a-Ti₀.₇Ge₀.₃O₂/SiGe₃
functional: ML-r2SCAN with hybrid band edges
remark: a learned potential made the glass; this method failed a lab check
conduction band offset (Ti₀.₇Ge₀.₃O₂ minus SiGe₃): 1.1 eV

adelite CaMg(AsO₄)(OH)
functional: ML-r2SCAN+U
average electron effective mass: 0.5 mₑ